Estimates for ideal, clean interfaces

When I4/mmm WSi2(001) on Fd-3m Ge(100) is calculated with surrogate r²SCAN+rVV10 (remark: this method failed a lab check: work of separation), the work of separation W_sep is 2.1 J m-2.
When the tetragonal La₂BiO₂(103)/tetragonal CuBSe₂(101) interface is calculated with surrogate r²SCAN+rVV10 (remark: this method failed a lab check: work of separation), the work of separation W_sep is 1 J m-2.
We ran surrogate r²SCAN+rVV10 on the tetragonal TaRu(111)/hexagonal Tl(0001) interface and found that its work of separation W_sep is 2.3 J m-2.
When I4/mmm VNi3(112) on Cmcm ScGe(010) is calculated with surrogate r²SCAN+rVV10, the work of separation W_sep is 3.1 J m-2.
When Fd-3m YRh2(100) on I-42m Ag2ZnSnS4(103) is calculated with surrogate r²SCAN+rVV10 (remark: this method failed a lab check: work of separation), the work of separation W_sep is 3.1 J m-2.
When the hexagonal YCu₅(0001)/cubic YbPd(111) interface is calculated with surrogate r²SCAN+rVV10, the work of separation W_sep is 3.3 J m-2.
We ran surrogate r²SCAN+rVV10 on P63/mmc AuSn(10-11) on P-3m1 HfS2(0001) (remark: this method failed a lab check: work of separation) and found that its work of separation W_sep is 0.5 J m-2.
When Pmc21 InGaN2(010) [wurtzite (10-10)] on I4/mmm Bi2O2Se(103) is calculated with surrogate r²SCAN+rVV10, the work of separation W_sep is 1.3 J m-2.
When the cuprite-structured Cu₂O(111)–Cu₃Au(111) interface is calculated with surrogate r²SCAN+rVV10 (remark: this method failed a lab check: a work of adhesion's change between two substrates), the work of separation W_sep is 1.9 J m-2.
When Fd-3m Bi2Ru2O7(111) on P-3m1 TiTe2(0001) is calculated with surrogate r²SCAN+rVV10, the work of separation W_sep is 0.8 J m-2.
We ran surrogate r²SCAN+rVV10 on the cubic SrPd₂(100)/tetragonal Cu₂ZnGeSe₄(001) interface (remark: this method failed a lab check: work of separation) and found that its work of separation W_sep is 2 J m-2.
We ran surrogate r²SCAN+rVV10 on P4/mmm TaRu(101) on P21/m ZrS3(001) (remark: this method failed a lab check: work of separation) and found that its work of separation W_sep is 2.3 J m-2.